Predictions of a model fitted to DFT for materials that may not exist (not first-principles results)

At the ML-r²SCAN level, the (110) surface of Si2BC2P [Cmc21] shows an ionization energy of 5.51 eV.

At the ML-HSE level, LiCrPO4 [P21/m] shows an estimated band gap of 4.03 eV.

At the ML-r2SCAN+rVV10 level, In$_{0.71}$Ga$_{0.23}$Al$_{0.06}$O$_{1.5}$ glass (remark: a learned potential made the glass) shows a Young's modulus of 111 GPa.

At the ML-r²SCAN level, Nb3In on Ge(111) shows an interface energy of 0.30 J/m².

At the ML-HSE level, AlFePtRh [#216] shows an estimated band gap of 0.00 eV.

According to ML-HSE, As$_{4}$Ba$_{2}$CaIn$_{2}$ [#12] has an estimated band gap of 0.68 eV.

At the ML-r2SCAN+rVV10 level, the orthorhombic Pd$_{3}$S(110)/cubic BeS(110) interface (remark: this method failed a lab check) shows a work of separation of 1.02 J/m².

According to ML-r2SCAN+rVV10 with HSE06 band edges, trigonal Li$_{2}$CeP$_{2}$(0001) grown on cubic CdS(100) has a valence offset (film less substrate) of 0.61 eV.

At the ML-RPBE level, Ga$_{4}$Ir$_{2}$Zr$_{3}$ (010) [#9] shows an adsorption energy of H by RPBE of -0.62 eV.

At the ML-r2SCAN with HSE06's shift level, Al$_{0.42}$Hf$_{0.33}$Ti$_{0.25}$O$_{1.79}$ glass (remark: a learned potential made the glass; this method failed a lab check) shows an estimated Tauc gap of 4.32 eV.

At the ML-r2SCAN+rVV10 level, amorphous B70C30 at 2.384 g/cm³ (remark: a learned potential made the glass) shows a Young's modulus of 340 GPa.

At the ML-r2SCAN and r2SCAN+rVV10 level, Bi$_{7}$ITe$_{10}$ [#156] shows a static permittivity of 52.2.

At the ML-r²SCAN level, Ge$_{2}$MgRh$_{2}$ (10$\bar{2}$) [#11] shows a surface energy of 1.15 J/m2.

At the ML-r2SCAN+rVV10 level, Rb2ThI5Cl [I4mm] shows a hole mass of 1.13 m_e.

According to an ML model of a dielectric-dependent hybrid+SOC, the interface of β-Ga$_{0.75}$Al$_{1.25}$O$_{3}$ with β-Al$_{1.25}$In$_{0.5}$Ga$_{0.25}$O$_{3}$, pseudomorphic on β-Al$_{0.25}$Ga$_{1.75}$O$_{3}$(001) (remark: this method failed a lab check) has an electron barrier from the first layer into the second of -0.69 eV.

At the ML-r2SCAN+rVV10 level, Pd(100)/1L-α-In$_{2}$Se$_{3}$ (octahedral In down) shows a unrelaxed work of separation of 2.12 J/m².

According to ML-r2SCAN+rVV10, silicon boron oxynitride glass (B/(Si+B) = 0.19, N/(N+O) = 0.32) (remark: a learned potential made the glass) has a density of 2.40 g/cm³.

At the ML-r²SCAN level, amorphous Si69Al31 oxynitride with 35% N (remark: a learned potential made the glass) shows a formation energy of -2.23 eV/atom.

At the ML-r2SCAN+rVV10 level, Bi$_{6}$Dy$_{6}$Pt$_{4}$Te [#38] (remark: 4f levels left out) shows an estimated band gap of 0.00 eV.

According to ML-r2SCAN+rVV10 with HSE06 band edges, cubic TiIr$_{3}$(100) on cubic LiF(100) (remark: this method failed a lab check) has an electron barrier of 5.20 eV.

According to ML-r2SCAN, quasi-harmonic to first order, MgSc2O4 [Fd-3m] has a mean linear thermal expansion at 300 K by r2SCAN of 6.9 10⁻⁶/K.

At the ML-r²SCAN level, the Co–Pt exchange defect in CoPt$_{2}$Te$_{4}$ [#74] (charge: 0) shows an energy to exchange two nearby atoms of 0.04 eV.

According to ML-r²SCAN, Cd$_{11}$Pb$_{6}$S$_{12}$Se$_{6}$Sn [#1] has an electronic permittivity by r2SCAN of 8.1.

At the ML-r²SCAN level, ordered TiNbSb$_{2.4}$As$_{1.6}$ [#139] shows a plasma frequency of 2.38 eV.